Q: What does ML-r²SCAN give for Rb3Zn2Si4Te10 in P21/c (at 300 K)?
A: The isotopically pure lattice thermal conductivity is 0.293 W/(m K).

Task: estimate the ML-r2SCAN+rVV10 result for ordered Na<sub>1.75</sub>Li<sub>0.25</sub>AgSb in Cmcm (temperature: 300).
Answer: mean lattice thermal conductivity with one isotope of each element at 300 K by the Boltzmann equation in r2SCAN 0.83 W/(m K)

Q: What does ML-r²SCAN give for TlAgW<sub>2</sub>O<sub>7</sub> in Pbcn (T = 300 K)?
A: The isotopically pure lattice thermal conductivity is 1.07 W/(m K).

Q: What does ML-r2SCAN+rVV10 give for Mn<sub>2</sub>Ga<sub>2</sub>Se<sub>5</sub> in P-3m1 (T = 300 K)?
A: The isotopically pure lattice thermal conductivity is 3.04 W/(m K).

Task: estimate the ML-r2SCAN+U result for Fe<sub>3</sub>O<sub>3</sub>(VO<sub>4</sub>) in R3m (T = 300 K).
Answer: isotopically pure lattice thermal conductivity 4.1 W/(m K)

Task: estimate the ML-r2SCAN+rVV10 result for Fr<sub>3</sub>Sn<sub>3</sub>As<sub>2</sub>P in Pm.
Answer: mean lattice thermal conductivity with one isotope of each element at 300 K by the Boltzmann equation in r2SCAN 0.44 W/(m K)

Q: What does ML-r²SCAN give for SrCa2Cd2SnSe6 in Immm (at 300 K)?
A: The isotopically pure lattice thermal conductivity is 1.47 W/(m K).

Q: What does ML-r²SCAN give for Hg<sub>2</sub>ZnTeS<sub>2</sub> in Cmc2<sub>1</sub>?
A: The mean lattice thermal conductivity with one isotope of each element at 300 K by the Boltzmann equation in r2SCAN is 0.60 W/(m K).

Task: estimate the ML-r²SCAN result for ordered Na<sub>0.5</sub>Li<sub>0.5</sub>LaS<sub>2</sub> in Cc (T = 300 K).
Answer: isotopically pure lattice thermal conductivity 1.50 W/(m K)

Q: What does ML-r²SCAN give for Mn<sub>2</sub>GeSe<sub>3</sub>O in P-42<sub>1</sub>m (T = 300 K)?
A: The isotopically pure lattice thermal conductivity is 2.76 W/(m K).

Q: What does ML-r2SCAN+rVV10 give for KYGa<sub>2</sub>Te<sub>3</sub> in C2/m (temperature: 300)?
A: The mean lattice thermal conductivity with one isotope of each element at 300 K by the Boltzmann equation in r2SCAN is 1.37 W/(m K).

Q: What does ML-r2SCAN+rVV10 give for CaMg2Bi2 in P-3m1 (at 300 K)?
A: The isotopically pure lattice thermal conductivity is 5.0 W/(m K).

Task: estimate the ML-r²SCAN result for ZnWSe3O12 in P-1 (at 300 K).
Answer: isotopically pure lattice thermal conductivity 1.30 W/(m K)

Q: What does ML-r2SCAN+rVV10 give for Ba<sub>2</sub>MgZrS<sub>5</sub> in Cmc2<sub>1</sub> (T = 300 K)?
A: The isotopically pure lattice thermal conductivity is 1.67 W/(m K).

Q: What does ML-r²SCAN give for Hg4ZrPt3Ge4O20 in P-1?
A: The mean lattice thermal conductivity with one isotope of each element at 300 K by the Boltzmann equation in r2SCAN is 3.3 W/(m K).

Task: estimate the ML-r²SCAN result for Ba<sub>3</sub>Dy<sub>2</sub>O<sub>6</sub> in I4<sub>1</sub>/a (T = 300 K).
Answer: isotopically pure lattice thermal conductivity 1.73 W/(m K)

Q: What does ML-r2SCAN+rVV10 give for ZrOTe in P4/nmm?
A: The mean lattice thermal conductivity with one isotope of each element at 300 K by the Boltzmann equation in r2SCAN is 10.9 W/(m K).

Q: What does ML-r2SCAN+rVV10 give for RbTlCaCl<sub>4</sub> in P1 (T = 300 K)?
A: The isotopically pure lattice thermal conductivity is 0.44 W/(m K).

Task: estimate the ML-r2SCAN+rVV10 result for Sr<sub>3</sub>La<sub>2</sub>Te<sub>6</sub> in R-3m (T = 300 K).
Answer: isotopically pure lattice thermal conductivity 2.69 W/(m K)

Q: What does ML-r2SCAN+rVV10 give for SnPTe<sub>3</sub> in R-3?
A: The mean lattice thermal conductivity with one isotope of each element at 300 K by the Boltzmann equation in r2SCAN is 0.77 W/(m K).

Task: estimate the ML-r²SCAN result for CuZn<sub>2</sub>ScO<sub>4</sub> in P-3m1 (temperature: 300).
Answer: mean lattice thermal conductivity with one isotope of each element at 300 K by the Boltzmann equation in r2SCAN 20.9 W/(m K)

Task: estimate the ML-r²SCAN result for Ca<sub>5</sub>Pb<sub>3</sub>Sn<sub>8</sub>O<sub>24</sub> in P4/mnc.
Answer: mean lattice thermal conductivity with one isotope of each element at 300 K by the Boltzmann equation in r2SCAN 1.75 W/(m K)

Task: estimate the ML-r2SCAN+U result for Lu<sub>2</sub>PoO<sub>2</sub> in I4/mmm (T = 300 K).
Answer: isotopically pure lattice thermal conductivity 4.0 W/(m K)

Task: estimate the ML-r²SCAN result for CsHgAlTe<sub>3</sub> in C2/c.
Answer: mean lattice thermal conductivity with one isotope of each element at 300 K by the Boltzmann equation in r2SCAN 0.323 W/(m K)

Q: What does ML-r²SCAN give for BiAsH<sub>20</sub>C<sub>20</sub>N<sub>22</sub> in P-1 (temperature: 300)?
A: The mean lattice thermal conductivity with one isotope of each element at 300 K by the Boltzmann equation in r2SCAN is 0.95 W/(m K).

Q: What does ML-r²SCAN give for Ho<sub>2</sub>Sn<sub>3</sub>GePb<sub>3</sub>S<sub>13</sub> in Pmc2<sub>1</sub>?
A: The mean lattice thermal conductivity with one isotope of each element at 300 K by the Boltzmann equation in r2SCAN is 0.70 W/(m K).

Q: What does ML-r²SCAN give for BeMoN2 in P63mc (at 300 K)?
A: The isotopically pure lattice thermal conductivity is 42 W/(m K).

Q: What does ML-r²SCAN give for Sr<sub>2</sub>Ca<sub>2</sub>N<sub>3</sub> in C2/m?
A: The mean lattice thermal conductivity with one isotope of each element at 300 K by the Boltzmann equation in r2SCAN is 3.16 W/(m K).

Q: What does ML-r²SCAN give for In<sub>3</sub>VO<sub>7</sub> in R3m (T = 300 K)?
A: The isotopically pure lattice thermal conductivity is 2.22 W/(m K).

Q: What does ML-r2SCAN+U give for CeVO<sub>4</sub> in I4<sub>1</sub>/amd (T = 300 K)?
A: The isotopically pure lattice thermal conductivity is 7.5 W/(m K).

Task: estimate the ML-r²SCAN result for monoclinic cadmium sulphite in P21 (at T = 300 K).
Answer: isotopically pure lattice thermal conductivity 1.01 W/(m K)

Task: estimate the ML-r²SCAN result for BaPr6In2IrO16 in P21/c.
Answer: mean lattice thermal conductivity with one isotope of each element at 300 K by the Boltzmann equation in r2SCAN 2.30 W/(m K)